Machine-learning estimates, not calculations

CoSi2 [Fm-3m], Y migration by the vacancy mechanism, fluorite-type, on Si's site, paired with a vacancy of Si by ML-r²SCAN => migration barrier 2.29 eV
ZrO2 [P21/c], As migration by the vacancy mechanism, monoclinic, on O's site, paired with a vacancy of O, charge +1 by ML-estimated HSE06 => migration barrier 2.68 eV
rhombohedral lithium metatantalate [#161], aluminum diffusing interstitially, +1 charge state by ML-estimated HSE06 => migration barrier 1.46 eV
ordered ferroelectric Hf0.5Zr0.5O2 [#7], manganese diffusing interstitially, neutral by ML-estimated r²SCAN => migration barrier 1.97 eV
CdTe [F-43m], Au migration by the interstitial mechanism, zinc-blende, charge +1 by surrogate HSE06 => migration barrier 0.53 eV
zinc-blende gallium monophosphide [#216], diffusion of phosphorus-site silicon via phosphorus vacancies, neutral by ML-predicted HSE06 => migration barrier 2.79 eV
garnet Y3Al5O12 [#230], lanthanum diffusing interstitially, +3 charge state by estimated r²SCAN => migration barrier 1.54 eV
wurtzite gallium mononitride [#186], copper diffusing interstitially, +2 charge state by ML-HSE06 => migration barrier 0.89 eV